Estimates for ideal, clean interfaces

## CoGa (110) deposited on Cs$_{2}$P$_{3}$ (001)
ML-predicted r²SCAN+rVV10 results
remark: this method failed a lab check: work of separation
ideal work of separation: 0.4 J/m²

## Sr (0001) deposited on Tm (10$\bar{1}$1)
ML-predicted r²SCAN+rVV10 results
ideal work of separation: 1.4 J/m²

## Bi (0001) deposited on BaMg$_{2}$P$_{2}$ (0001)
ML-predicted r²SCAN+rVV10 results
remark: this method failed a lab check: work of separation
ideal work of separation: 0.5 J/m²

## ScPt (111) deposited on In$_{4}$Sn$_{3}$O$_{12}$ (001)
ML-predicted r²SCAN+rVV10 results
remark: this method failed a lab check: work of separation
ideal work of separation: 3.5 J/m²

## SrHg (111) deposited on NbTe$_{2}$ (20$\bar{1}$)
ML-predicted r²SCAN+rVV10 results
ideal work of separation: 1.2 J/m²

## NiB (110) deposited on TaGe$_{2}$ (10$\bar{1}$0)
ML-predicted r²SCAN+rVV10 results
ideal work of separation: 3.3 J/m²

## K (110)/NaTaO$_{3}$ (001) (orthorhombic perovskite type) stack
ML-predicted r²SCAN+rVV10 results
remark: this method failed a lab check: a work of adhesion's change between two substrates
ideal work of separation: 0.8 J/m²

## TaGe$_{2}$ (0001) deposited on NaF (100)
ML-predicted r²SCAN+rVV10 results
remark: this method failed a lab check: work of separation
ideal work of separation: 0.6 J/m²